Approximate values from a learned model (not calculations):

With ML-r2SCAN, we obtain for Ca₂RhIrGe₄ (space group Amm2) an interband ε2 (1.5 eV) of 15.6.
Calculations on ScPtAuGa (space group P321) with ML-r2SCAN yield an interband ε2 (1.5 eV) of 22.8.
Calculations on La2Pd4In3 (space group Cmce) with ML-r2SCAN yield an interband ε2 (1.5 eV) of 21.4.
With ML-r2SCAN, we obtain for BaSr₂Ca₆ (space group Pbam) an interband ε2 (1.5 eV) of 9.5.
With ML-r2SCAN, we obtain for YLaPt₂Zn₂ (space group P-3m1) an interband ε2 (1.5 eV) of 19.3.
Calculations on CaPdRuMg (space group F-43m) with ML-r2SCAN yield an interband ε2 (1.5 eV) of 19.5.
Calculations on AgFePTe₂ (space group Cmc2₁) with ML-r2SCAN yield an interband ε2 (1.5 eV) of 17.7.
With ML-r2SCAN, we obtain for CaMg₂Zn₆ (space group P6/mmm) an interband ε2 (1.5 eV) of 27.9.
Calculations on Cu₂Ni₂Al₃ (space group C2/m) with ML-r2SCAN yield an interband ε2 (1.5 eV) of 12.8.
With ML-r2SCAN, we obtain for Li₂Ni₃Ir₇Pb₆ (space group P3m1) an interband ε2 (1.5 eV) of 28.9.
Calculations on Sr₂Pd₆As₃ (space group Amm2) with ML-r2SCAN yield an interband ε2 (1.5 eV) of 20.2.
Calculations on Sc₂ZnIn₃ (space group Fmmm) with ML-r2SCAN yield an interband ε2 (1.5 eV) of 26.1.
Calculations on HfMg₂P (space group Cmcm) with ML-r2SCAN yield an interband ε2 (1.5 eV) of 19.3.
With ML-r2SCAN, we obtain for MgRu2Ir3 (space group Pmn21) an interband ε2 (1.5 eV) of 52.1.
Calculations on GdAgSi₂ (space group Cmcm) with ML-r2SCAN yield an interband ε2 (1.5 eV) of 24.2.
Calculations on YSi₂ (space group I4₁/amd) with ML-r2SCAN yield an interband ε2 (1.5 eV) of 29.2.
Calculations on La₈AgZn₃ (space group P4/mmm) with ML-r2SCAN yield an interband ε2 (1.5 eV) of 29.0.
With ML-r²SCAN+rVV10, we obtain for GeAsTe₂ (space group Pmmm) an interband ε2 (1.5 eV) of 41.1.
With ML-r2SCAN, we obtain for Y₂Rh₄Si₃Sb (space group P-4m2) an interband ε2 (1.5 eV) of 22.1.
Calculations on MgZnGa₁₄ (space group P4/mmm) with ML-r2SCAN yield an interband ε2 (1.5 eV) of 37.9.
Calculations on Hf₃LaC₄ (space group Cmmm) with ML-r2SCAN yield an interband ε2 (1.5 eV) of 14.6.
With ML-r2SCAN, we obtain for Mn₂Al₃ (space group P4/m) an interband ε2 (1.5 eV) of 30.4.
With ML-r2SCAN, we obtain for LaMg₃Co₂ (space group C2/m) an interband ε2 (1.5 eV) of 27.1.
With ML-r2SCAN, we obtain for Sc₃TiAl₈ (space group P3m1) an interband ε2 (1.5 eV) of 29.4.
Calculations on Ti₂NbN (space group R-3m) with ML-r2SCAN yield an interband ε2 (1.5 eV) of 26.9.
With ML-r2SCAN, we obtain for Ba2Zn7Ag5Bi2 (space group Cmme) an interband ε2 (1.5 eV) of 29.6.
Calculations on Ir₂Si (space group Pnma) with ML-r2SCAN yield an interband ε2 (1.5 eV) of 28.2.
With ML-r2SCAN, we obtain for In₄Pd₅Al (space group P4/mmm) an interband ε2 (1.5 eV) of 3.71.
Calculations on RhZr₃Bi₄ (space group P2₁) with ML-r2SCAN yield an interband ε2 (1.5 eV) of 25.6.
With ML-r²SCAN+rVV10, we obtain for Y₃Pd₂P₃ (space group Cmcm) an interband ε2 (1.5 eV) of 13.9.
Calculations on Sc₆Ir₅In (space group Immm) with ML-r2SCAN yield an interband ε2 (1.5 eV) of 21.6.
With ML-r2SCAN, we obtain for SrCaMgTaMo₄O₁₆ (space group F-43m) an interband ε2 (1.5 eV) of 0.65.